These calculated values have been blurred a little, so none is exact

crystal, space group, case, functional, result
monoclinic HfO2, P21/c, Ta in place of one Hf atom beside Al at a Hf site, approximate HSE06, binding energy with the Fermi level at mid-gap 0.37 eV
C, Fd-3m, "diffusing Al interstitials with charge +1, diamond-cubic", approximate HSE06, kinetic barrier to long-range diffusion (in all three dimensions) 0.77 eV